Throughout this document, values are a machine-learned model's estimates of what the named functional would produce, not calculations or measurements. Some random noise has been added.

With the surrogate r2SCAN+rVV10 functional, the interfacial work of separation for fluorite-type NiSi2(110) covered first with C at a coverage of 0.62 ML and then with V(110) (remark: this method has passed no lab check, and failed one on pairs that react) works out to 3.2 J/m².
The surrogate r2SCAN+rVV10 data give the work of separation (relaxed, with the impurity staying on whichever surface gives the lower energy) for the W(110)-on-S-ended Ti2SC(0001) (211 MAX structure) interface carrying 10.2 atoms of Mn per square nanometre (remark: this method has passed no lab check, and failed one on pairs that react) as 3.53 J/m2.
Going by surrogate r2SCAN, the work of separation (relaxed separated slabs minus the joined interface, per unit area, with the impurity on its preferred side) for the Sn(100)-on-α-MoB-type MoB(110) interface carrying 6.3 Cl atoms per square nanometre (remark: not checked against measurements) should be 0.00 J/m².
Within surrogate r2SCAN+rVV10, the relaxed work of separation (cost per unit area of detaching the film, with the impurity on the more favourable face) for tungsten carbide-type MoC(10-10) covered first with O impurities at 9.5e14 cm⁻² and then with Pd(001) (remark: this method has passed no lab check, and failed one on pairs that react) comes to 1.46 J/m².
The surrogate r2SCAN data give the work of separation after relaxation for Sr-ended SrZrO3(101) (orthorhombic perovskite structure) coated with Mo(110), with an amount of Cl equivalent to 0.78 ML at the boundary (remark: not checked against measurements) as 0.4 J/m2.
Evaluating the work of separation (relaxed, with the impurity staying on whichever surface gives the lower energy) for Ta(110) on CaF2(111) (fluorite structure) with an amount of Si equivalent to 0.62 ML between them (remark: not checked against measurements) with surrogate r2SCAN gives about 0.6 J/m².
